Machine-learning estimates for real and hypothetical materials

With ML-DFT-r2SCAN, we obtain for TiCrGeC [P-3m1] a unscreened plasma energy of free electrons of 3.31 eV. Calculations on La3Ni2Co2Si4 [P-3m1] with ML-DFT-r2SCAN yield a unscreened plasma energy of free electrons of 3.18 eV. With ML-DFT-r2SCAN, we obtain for SnP<sub>3</sub> [Pmm2] a unscreened plasma energy of free electrons of 5.12 eV. Calculations on Sc<sub>2</sub>Pt<sub>4</sub>Zn<sub>3</sub>Ca [P-4m2] with ML-DFT-r2SCAN yield a unscreened plasma energy of free electrons of 4.13 eV. Calculations on Au6Ge2Sn [C2/m] with ML-DFT-r2SCAN yield a unscreened plasma energy of free electrons of 6.04 eV. With ML-DFT-r2SCAN, we obtain for Nb2CrMn [Fm-3m] a unscreened plasma energy of free electrons of 5.98 eV. Calculations on Ca12MgAu6 [Im-3] with ML-DFT-r2SCAN yield a unscreened plasma energy of free electrons of 2.56 eV. Calculations on Ti<sub>5</sub>Co<sub>4</sub>Th [P4/mmm] with ML-DFT-r2SCAN yield a unscreened plasma energy of free electrons of 3.48 eV. With ML-DFT-r2SCAN, we obtain for Ti<sub>2</sub>Ni<sub>2</sub>SnSb [I-42d] a unscreened plasma energy of free electrons of 2.88 eV. With ML-DFT-r2SCAN, we obtain for AuZn5Ga2 [Cm] a unscreened plasma energy of free electrons of 6.97 eV. Calculations on Sc<sub>4</sub>MgCu [P4/mmm] with ML-DFT-r2SCAN yield a unscreened plasma energy of free electrons of 3.01 eV. Calculations on SrNiPb [I41/amd] with ML-DFT-r2SCAN yield a unscreened plasma energy of free electrons of 3.12 eV. Calculations on W3Co4Si [P4/mmm] with ML-DFT-r2SCAN yield a unscreened plasma energy of free electrons of 4.57 eV. Calculations on ScGa<sub>2</sub> [P6<sub>3</sub>/mmc] with ML-DFT-r2SCAN yield a unscreened plasma energy of free electrons of 2.96 eV. Calculations on CeO [Fm-3m] with ML-r2SCAN+U yield a unscreened plasma energy of free electrons of 4.97 eV. With ML-DFT-r2SCAN, we obtain for SrAg<sub>8</sub>Al<sub>4</sub> [I4/mmm] a unscreened plasma energy of free electrons of 5.09 eV.